Estimated by a model fitted to DFT

| compound | system | method | remark | result |
|---|---|---|---|---|
| 4H-carborundum | Ti_i diffusion, q=0 | ML-predicted r²SCAN | - | migration barrier 2.64 eV |
| monoclinic hafnium(IV) oxide | nearest-neighbor Cu_i–O_i pair | ML-predicted HSE06 | shallow levels aren't counted | transition level above valence band (-1/-3) 5.25 eV |
| alpha-aluminum(III) oxide | nearest-neighbor Li_Al–Mg_Al pair | estimated HSE06 | - | binding energy (positive if they attract) (Li_Al(-1) + Mg_Al(-1) → Li_Al–Mg_Al(-2)) -0.13 eV |
| baddeleyite (zirconium(IV) oxide) | nearest-neighbor Cd_Zr–V_O pair | ML-predicted HSE06 | - | binding energy (positive if they attract) (Cd_Zr(-2) + v_O(+2) → Cd_Zr–v_O(0)) 1.67 eV |